Machine-learning estimates, not calculations

We ran ML-predicted r²SCAN+rVV10 on the tetragonal SrS₂ (001)/tetragonal KN₃ (001) interface and found that its work of separation is 0.94 J/m².